Surrogate-model predictions

{"formula": "zircon, ZrSiO4", "case": "Cu atom occupying a Zr site paired with In in place of one Zr atom", "xc": "ML-HSE06", "remark": "shallow levels aren't counted", "transition level for 0/-1 relative to the VBM [eV]": 0.76}
{"formula": "monoclinic HfO2", "case": "Be_Hf-Sn_Hf complex", "xc": "ML-estimated HSE06", "binding energy (Fermi level at the host's own trapped hole's level) [eV]": 0.33}
{"formula": "WSe2", "sg": "P63/mmc", "case": "P interstitial in charge state +1, bulk 2H", "xc": "ML-estimated r2SCAN", "diffusion barrier [eV]": 1.08}
{"formula": "MgO", "sg": "Fm-3m", "case": "B on Mg's site next to O on Mg's site", "xc": "estimated HSE06", "remark": "shallow levels aren't counted", "ε(-1/-2) − E_V [eV]": 5.26}
{"formula": "zinc-blende GaAs", "case": "complex of substitutional copper on the gallium sublattice and a W_Ga substitution", "xc": "ML-predicted HSE06", "complex binding energy with E_F at the conduction band's bottom [eV]": 0.27}
{"formula": "θ-Al2O3", "case": "Lu-on-Al substitution immediately neighbouring the Ni_Al substitutional defect", "xc": "ML-estimated HSE06", "stabilization energy of the pair in Lu_Al(0) + Ni_Al(0) → Lu_Al–Ni_Al(0) [eV]": 0.12}
{"formula": "bixbyite In2O3", "sg": "Ia-3", "case": "lanthanum atom occupying an indium site next to zinc at an indium site", "xc": "ML-estimated HSE06", "binding energy (positive if they attract) (between neutral defects) [eV]": 0.43}
{"formula": "wurtzite GaN", "case": "extra Be atom between lattice sites as a nearest neighbour of the Li interstitial", "xc": "ML-estimated HSE06", "remark": "shallow levels aren't counted", "location of ε(+3/+1) above the valence band edge [eV]": 2.88}
{"formula": "litharge-type SnO", "case": "P at an O site paired with a vacant O site", "xc": "ML-estimated HSE06", "fixed-charge binding energy (q = +1) [eV]": 0.85}
{"formula": "SiC", "case": "Na_Si bound to a nearest-neighbour Si vacancy with charge +1, 4H", "xc": "estimated HSE06", "migration barrier [eV]": 5.04}
{"formula": "Y2O3", "sg": "Ia-3", "case": "Na migration by the interstitial mechanism, bixbyite, charge +1", "xc": "estimated r2SCAN", "long-range migration barrier [eV]": 1.43}
{"formula": "wurtzite BeO", "sg": "P63mc", "case": "nearest-neighbour pair of Be occupying one O site and N occupying one O site", "xc": "surrogate HSE06", "binding energy (positive if they attract) (Be_O(+4) + N_O(0) → Be_O–N_O(+4)) [eV]": 1.42}